Surrogate-model predictions

1. Fe(110) on ZrN(001) (rock salt structure): ML-r2SCAN+rVV10 (remark: this method has passed no lab check, and failed one on pairs that react) work of separation 2.89 J/m²
2. hexagonal GaS(0001)/tetragonal CaCrO4(110): ML-r2SCAN+rVV10 work of separation 0.25 J/m²
3. hexagonal WC(10-10)/orthorhombic LaFeO3(100): ML-r2SCAN+rVV10 (remark: this method failed a lab check: work of separation) work of separation 1.35 J/m²
4. cubic LaB6(111)/orthorhombic LaBO3(011): ML-r2SCAN+rVV10 (remark: this method failed a lab check: work of separation) work of separation 0.98 J/m²
5. orthorhombic PtSi(100)/rhombohedral RbDyO2(10-14): ML-r2SCAN+rVV10 (remark: this method failed a lab check: work of separation) work of separation 1.65 J/m²
6. hexagonal Zr5Si3(10-10)/hexagonal PrBr3(10-11): ML-r2SCAN+rVV10 (remark: this method failed a lab check: work of separation) work of separation 1.46 J/m²
7. tetragonal NbGa3(001)/cubic TbHg(110): ML-r2SCAN+rVV10 work of separation 2.53 J/m²
8. cubic ZnTe(100)/tetragonal PbTiO3(210): ML-r2SCAN+rVV10 work of separation 0.86 J/m²
9. cubic Au(110)/cubic Ho2O3(110): ML-r2SCAN+rVV10 (remark: this method failed a lab check: work of separation) work of separation 1.18 J/m²
10. cubic Rh(111)/hexagonal LiNbO2(0001): ML-r2SCAN+rVV10 (remark: this method failed a lab check: work of separation) work of separation 1.24 J/m²
11. cubic KCl(100)/orthorhombic P(010): ML-r2SCAN+rVV10 work of separation 0.29 J/m²
12. orthorhombic CoAsS(010)/orthorhombic KNbO3(100): ML-r2SCAN+rVV10 work of separation 0.41 J/m²
13. rhombohedral As(0001)/tetragonal BaTe2(112): ML-r2SCAN+rVV10 (remark: this method failed a lab check: work of separation) work of separation 0.4 J/m²
14. cubic Pt(100)/cubic YB6(110): ML-r2SCAN+rVV10 work of separation 4.35 J/m²
15. orthorhombic Pd3B(001)/orthorhombic V6Si5(011): ML-r2SCAN+rVV10 work of separation 3.43 J/m²
16. Cu(111) on rutile-structured GeO2(101): ML-r2SCAN+rVV10 (remark: this method failed a lab check: a work of adhesion's change between two substrates) work of separation 1.59 J/m²
17. Pm-3m NbIr3(100) on Fd-3m LaMg2(100): ML-r2SCAN+rVV10 work of separation 3.97 J/m²
18. rhombohedral In6WO12(11-20)/triclinic CaGe2O5(010): ML-r2SCAN+rVV10 work of separation 0.81 J/m²
19. Zn(0001) on BaO-ended BaZrO3(001): ML-r2SCAN+rVV10 (remark: this method failed a lab check: a work of adhesion's change between two substrates) work of separation 0.79 J/m²
20. cubic Sc3InN(100)/orthorhombic Si2CN4(100): ML-r2SCAN+rVV10 (remark: this method failed a lab check: work of separation) work of separation 2.04 J/m²
21. cubic Co2MnSi(211)/hexagonal K3As(0001): ML-r2SCAN+rVV10 (remark: this method failed a lab check: work of separation) work of separation 0.9 J/m²
22. Ni(111) on Mo2B(101): ML-r2SCAN+rVV10 (remark: this method has passed no lab check, and failed one on pairs that react) work of separation 4.55 J/m²
23. hexagonal LaBr3(10-10)/tetragonal La2O2Te(103): ML-r2SCAN+rVV10 work of separation 0.38 J/m²
24. Fm-3m Co2MnSi(110) on P-3m1 Ta2C(01-11): ML-r2SCAN+rVV10 work of separation 3.82 J/m²